Machine-learning estimates for real and hypothetical materials (not calculations):

Task: estimate the ML-r2SCAN+rVV10 result for Ag$_2$SnS$_2$Se (No. 36).
Answer: electron m* (∥ c) 0.106 m₀

Task: estimate the ML-r2SCAN+U result for Ga$_4$V$_2$O$_9$ (No. 165).
Answer: electron m* (∥ c) 4.6 m₀

Q: What does ML-r2SCAN+rVV10 give for TlInBr$_3$ (No. 14)?
A: The electron m* (∥ c) is 0.91 m₀.

Task: estimate the ML-r2SCAN+rVV10 result for Cs$_2$ThCl$_2$Br$_4$ (No. 139).
Answer: electron m* (∥ c) 19.6 m₀

Task: estimate the ML-r²SCAN result for La5NbAlSi2O14 (P-31c).
Answer: electron m* (∥ c) 3.4 m₀

Q: What does ML-r2SCAN+rVV10 give for Cs$_2$NaGaP$_2$ (No. 72)?
A: The electron m* (∥ c) is 0.47 m₀.

Task: estimate the ML-r2SCAN+U result for K3Mo(PO4)2 (P-3m1).
Answer: electron m* (∥ c) 10.8 m₀

Q: What does ML-r²SCAN give for LiDySe$_2$ (No. 166)?
A: The electron m* (∥ c) is 0.55 m₀.

Q: What does ML-r²SCAN give for Rb$_2$TeS$_4$ (No. 40)?
A: The electron m* (∥ c) is 0.99 m₀.

Task: estimate the ML-r2SCAN+rVV10 result for CaGe2H9I (R3m).
Answer: electron m* (∥ c) 0.85 m₀

Task: estimate the ML-r²SCAN result for KNaSeO$_4$ (No. 159).
Answer: electron m* (∥ c) 0.61 m₀

Task: estimate the ML-r2SCAN+U result for Fe$_2$GaO$_2$(PO$_3$) (No. 2).
Answer: electron m* (∥ c) 0.44 m₀

Task: estimate the ML-r²SCAN result for SrLaSeN (No. 123).
Answer: electron m* (∥ c) 0.87 m₀

Task: estimate the ML-r2SCAN+U result for FeBiF$_4$ (No. 2).
Answer: electron m* (∥ c) 0.89 m₀

Task: estimate the ML-r2SCAN+rVV10 result for KMg₄Ga₂RhCl₁₄ (P-1, no. 2).
Answer: electron m* (∥ c) 8.4 m₀

Task: estimate the ML-r²SCAN result for PrAsSe3 (Pna21).
Answer: electron m* (∥ c) 0.76 m₀

Task: estimate the ML-r2SCAN+rVV10 result for BeIn$_2$Te$_4$ (No. 121).
Answer: electron m* (∥ c) 0.267 m₀

Q: What does ML-r2SCAN+rVV10 give for Rb$_6$Ge$_2$Te$_2$As$_5$ (No. 19)?
A: The electron m* (∥ c) is 1.92 m₀.

Q: What does ML-r2SCAN+rVV10 give for C$_8$H$_7$O$_9$Tb (No. 2)?
A: The electron m* (∥ c) is 2.9 m₀.

Task: estimate the ML-r2SCAN+U result for Cs$_2$Mn$_2$Cl$_3$F$_3$ (No. 155).
Answer: electron m* (∥ c) 0.50 m₀

Q: What does ML-r2SCAN+U give for FrMnGaF6 (Imma)?
A: The electron m* (∥ c) is 0.53 m₀.

Q: What does ML-r2SCAN+U give for Al₂CoNdO₆ (C2/m)?
A: The electron m* (∥ c) is 2.84 m₀.

Q: What does ML-r2SCAN+rVV10 give for Ba$_3$HgBr$_8$ (No. 166)?
A: The electron m* (∥ c) is 0.71 m₀.

Task: estimate the ML-r2SCAN+rVV10 result for C$_9$H$_{11}$ClFNRu (No. 2).
Answer: electron m* (∥ c) 5.2 m₀

Task: estimate the ML-r2SCAN+U result for CoMgPt$_2$O$_6$ (No. 65).
Answer: electron m* (∥ c) 1.70 m₀

Q: What does ML-r²SCAN give for gamma-Li$_3$BN$_2$?
A: The electron m* (∥ c) is 0.73 m₀.

Task: estimate the ML-r²SCAN result for LaPdSe3 (P-1).
Answer: electron m* (∥ c) 0.33 m₀

Q: What does ML-r²SCAN give for Nd(MoO3)Cl (Pnma)?
A: The electron m* (∥ c) is 3.6 m₀.

Q: What does ML-r2SCAN+rVV10 give for AgCoGeTe$_4$ (No. 82)?
A: The electron m* (∥ c) is 0.69 m₀.

Q: What does ML-r²SCAN give for Rb$_2$SnSi$_3$O$_9$ (No. 14)?
A: The electron m* (∥ c) is 0.49 m₀.

Q: What does ML-r²SCAN give for Ta3AmP6O24 (R3)?
A: The electron m* (∥ c) is 19.1 m₀.

Task: estimate the ML-r2SCAN+rVV10 result for K$_2$TeSe$_2$ (No. 36).
Answer: electron m* (∥ c) 0.46 m₀